Predictions of a model fitted to DFT (not simulated directly)

formula & symmetry & system & functional & remark & result \\
\hline
Cu5B4Pt5 & P4/mmm & (116) surface plane & ML-DFT-r2SCAN & - & work function 5.12 eV \\
Sc5CrRu6 & Immm & - & ML-DFT-r2SCAN & - & phonon-limited resistivity at 300 K 13.4 μΩ cm \\
KPtPS4 & I4/mcm & (103) surface plane & ML-r2SCAN+rVV10 & - & ionization energy 5.27 eV \\
MnCO3 (manganese(II) carbonate) & P2/c & - & ML-DFT-r2SCAN & - & formation energy -1.73 eV per atom \\
a-Sr0.8Ti0.2O1.2/4H-SiC gate stack & - & - & ML-r2SCAN with hybrid band edges & a learned potential made the glass; this method failed a lab check & electron barrier -0.26 eV \\
a-(In2O3)0.439(HfO2)0.561 & - & - & ML-r2SCAN+rVV10 & a learned potential made the glass & Young's modulus 120 GPa \\
AlAs0.625Sb0.375/Ge0.96875Sn0.03125 on InP(110) & - & - & ML-HSE06 with spin–orbit coupling & this method failed a lab check & hole barrier from the first layer into the second -0.84 eV \\
Li2ZnGeSe4 & I-42m & T = 300 K & ML-DFT-r2SCAN & - & isotopically pure lattice thermal conductivity 8.6 W/(m K) \\